ML-DFT (r2SCAN) predicts that a (100) slab of Ba₂In₂Si₃O₁₀S (Pca2₁) (from the bulk band edges) has an ionization energy of 6.31 eV.

ML-DFT (r2SCAN) gives a (001) slab of radium barium oxide Ra₄BaO₅ (I4/m) (from the bulk band edges) an ionization energy of 2.99 eV.

ML-hybrid DFT (HSE06) gives a (100) slab of Ba₈Si₃Sn₂As₂Se₁₃ (I4) (from the bulk band edges) an ionization energy of 4.63 eV.

ML-hybrid DFT (HSE06) predicts that a (112) slab of LaAu(CO₃)₂ (C2/c) (from the bulk band edges) has an ionization energy of 7.35 eV.

ML-r2SCAN+U gives a (022̄1) slab of KMo(SO₄)₂ (P3̄) (from the bulk band edges) an ionization energy of 6.80 eV.

ML-DFT (r2SCAN) predicts that a (331) slab of sodium titanium antimonide Na₈TiSb₄ (Fd3̄m) (from the bulk band edges) has an ionization energy of 3.34 eV.

ML-hybrid DFT (HSE06) predicts that the (100) surface of Sr2YTa3Sn2O13 (C2) (from the bulk band edges) has an ionization energy of 5.30 eV.

ML-hybrid DFT (HSE06) predicts that a (110) slab of gallium phosphide GaP (F4̄3m) (from the bulk band edges) has an ionization energy of 5.73 eV.

ML-DFT (r2SCAN) gives a (010) slab of strontium scandium oxide SrSc₄O₇ (Pmn2₁) (from the bulk band edges) an ionization energy of 5.69 eV.

ML-hybrid DFT (HSE06) predicts that the (102) surface of KPO3NH3 (P21/c) (from the bulk band edges) has an ionization energy of 6.98 eV.

ML-DFT (r2SCAN) predicts that the (001) surface of Mg2Ga14CoSnSe24 (I-42m) (from the bulk band edges) has an ionization energy of 5.07 eV.

ML-hybrid DFT (HSE06) predicts that a (021) slab of Na₃PaGa₃Ge₂Te₃Se₆ (C2/c) (from the bulk band edges) has an ionization energy of 4.98 eV.

ML-hybrid DFT (HSE06) gives a (101̄1) slab of Al₂(ReO₃)₃ (P6₃/m) (from the bulk band edges) an ionization energy of 6.15 eV.

ML-DFT (r2SCAN) predicts that a (100) slab of gold aluminum nitride Au₂AlN₃ (Cmc2₁) (from the bulk band edges) has an ionization energy of 5.61 eV.

ML-hybrid DFT (HSE06) gives a (201) slab of calcium bismuth oxide CaBi₂O₄ (C2/m) (from the bulk band edges) an ionization energy of 5.82 eV.

ML-hybrid DFT (HSE06) gives a (100) slab of Ge₂H₈Br₂CuN₄ (C2/c) (from the bulk band edges) an ionization energy of 5.78 eV.

ML-r2SCAN+rVV10 predicts that a (100) slab of Mg₂Sn₂As₃P (C2) (from the bulk band edges) has an ionization energy of 5.47 eV.

ML-DFT (r2SCAN) predicts that a (110) slab of barium magnesium tungsten oxide Ba₂MgWO₆ (Fm3̄m) (from the bulk band edges) has an ionization energy of 6.25 eV.

ML-r2SCAN+rVV10 gives a (010) slab of indium gallium aluminum arsenide InGaAlAs₃ (Imm2) (from the bulk band edges) an ionization energy of 5.15 eV.

ML-hybrid DFT (HSE06) predicts that the (21-31) surface of TiSnB2Se6 (R-3) (from the bulk band edges) has an ionization energy of 5.62 eV.

ML-hybrid DFT (HSE06) predicts that a (010) slab of magnesium chromium oxide MgCrO₄ (Cmcm) (from the bulk band edges) has an ionization energy of 9.95 eV.

ML-hybrid DFT (HSE06) gives a (001) slab of strontium manganese fluoride SrMnF₄ (I4₁/a) (from the bulk band edges) an ionization energy of 7.84 eV.

ML-DFT (r2SCAN) predicts that a (101) slab of Ca₂InSbN₄ (Amm2) (from the bulk band edges) has an ionization energy of 3.90 eV.

ML-DFT (r2SCAN) gives a (101) slab of strontium tin oxide SrSnO₃ (Pnma) (from the bulk band edges) an ionization energy of 5.61 eV.

ML-hybrid DFT (HSE06) gives a (101) slab of Sr₃Mo₂O₂(PO₄)₄ (P1̄) (from the bulk band edges) an ionization energy of 6.93 eV.

ML-DFT (r2SCAN) gives a (011) slab of Sr₃BCNCl₂ (Pnma) (from the bulk band edges) an ionization energy of 3.35 eV.

ML-DFT (r2SCAN) gives a (112) slab of gadolinium nickel oxide GdNi₂O₄ (I4₁/a) (from the bulk band edges) an ionization energy of 5.22 eV.

ML-hybrid DFT (HSE06) gives a (010) slab of yttrium zirconium oxide Y₂Zr₂₄O₅₁ (Pmm2) (from the bulk band edges) an ionization energy of 7.83 eV.

ML-hybrid DFT (HSE06) gives the (010) surface of AlVO4 (Cmcm) (from the bulk band edges) an ionization energy of 10.27 eV.

ML-r2SCAN+U predicts that the (011) surface of CaMnTeO6 (C2/c) (from the bulk band edges) has an ionization energy of 7.25 eV.

ML-DFT (r2SCAN) gives the (211) surface of Ho2Pt2O7 (Fd-3m) (from the bulk band edges) (remark: 4f levels left out) an ionization energy of 5.77 eV.

ML-r2SCAN+U predicts that a (100) slab of strontium manganese vanadium oxide SrMnV₂O₇ (P1̄) (from the bulk band edges) has an ionization energy of 5.89 eV.